Within ML-r2SCAN, the (001) surface of Pd7AsP2 [I4/mmm] is found to have a work function of 5.05 eV.

the PdInIrO6 (100) surface [#3] was studied in ML-r2SCAN, where its work function equals 6.48 eV.

Within ML-r2SCAN, the YMg (210) surface [#221] is found to have a work function of 3.27 eV.

Within ML-PBEsol, the Y4Pt3Rh16 (101) surface [#123] is found to have a work function of 4.30 eV.

the Ba2SiAsP (001) surface [#59] was studied in ML-r2SCAN+rVV10, where its work function equals 2.03 eV.

the Ti2CoPd (110) surface [#123] was studied in ML-r2SCAN, where its work function equals 4.08 eV.

the Al2ZnFe6Pt6 (001) surface [#63] was studied in ML-r2SCAN, where its work function equals 4.71 eV.

Within ML-r2SCAN, the Cu7Sn (010) surface [#11] is found to have a work function of 4.64 eV.